Surrogate-model predictions

Crystal & Functional & Remark & W_sep [J/m²] \\
\hline
P4/nmm ZrS(001) on Fm-3m Th(111) & ML-r²SCAN+rVV10 & - & 1.57 \\
Au(111) in contact with MoB(110) (α-MoB type) & ML-r²SCAN+rVV10 & this method has passed no lab check, and failed one on pairs that react & 2.6 \\
Y5Ge3(0001)/Ti2O(10-10) junction & ML-r²SCAN+rVV10 & - & 2.97 \\
hexagonal C(0001)/YNi2(110) junction & ML-r²SCAN+rVV10 & - & 1.46 \\
Im-3m Cs(100) on P4/mmm NbRu(110) & ML-r²SCAN+rVV10 & - & 0.82 \\
Ga(010) in contact with SiC(10−10) (4H structure) & ML-r²SCAN+rVV10 & this method failed its lab check & 2.88 \\
TiSe(10-10)/In2Ge2O7(010) junction & ML-r²SCAN+rVV10 & this method failed a lab check: work of separation & 1.47 \\
CdTe(100)/HgI2(001) junction & ML-r²SCAN+rVV10 & - & 0.27 \\
NdOBr(001)/PbBr2(001) junction & ML-r²SCAN+rVV10 & - & 0.25 \\
ErMg(111)/PtSi(100) junction & ML-r²SCAN+rVV10 & - & 3.56 \\
ErAuSn(110)/Si(110) junction & ML-r²SCAN+rVV10 & - & 2.31 \\
Cd(0001) in contact with HfO2(210) (polar orthorhombic hafnia structure) & ML-r²SCAN+rVV10 & this method failed a lab check: a work of adhesion's change between two substrates & 0.74 \\
Er(0001)/Ta2N(10-10) junction & ML-r²SCAN+rVV10 & - & 3.53 \\
CaCd2Sb2(0001)/trigonal SiO2(10-10) junction & ML-r²SCAN+rVV10 & - & 1.19 \\
Ca(111)/PbI2(0001) junction & ML-r²SCAN+rVV10 & this method failed a lab check: work of separation & 0.98 \\
1T'-MoTe2(001)/fcc Co(100) junction & ML-r²SCAN+rVV10 & - & 1.37 \\
NdCd(100)/Nb(110) junction & ML-r²SCAN+rVV10 & - & 2.88 \\
MnPd(101)/PrPt2(110) junction & ML-r²SCAN+rVV10 & - & 3.42 \\
P6/mmm TiB2(10-11) on P6/mmm LaZn5(10-10) & ML-r²SCAN+rVV10 & - & 2.78 \\
Ti2GaN(0001)/TiN(100) junction & ML-r²SCAN+rVV10 & - & 3.08 \\
Nb(110)/K2SnCl6(110) junction & ML-r²SCAN+rVV10 & this method failed a lab check: work of separation & 1.76 \\
Pm-3m PrMg(100) on R3m NiS(02-21) & ML-r²SCAN+rVV10 & - & 3.23 \\
VNi3(001)/Bi2MgO6(100) junction & ML-r²SCAN+rVV10 & this method failed a lab check: work of separation & 5.39 \\
In(110)/Er2O2Se(0001) junction & ML-r²SCAN+rVV10 & this method failed a lab check: work of separation & 0.68 \\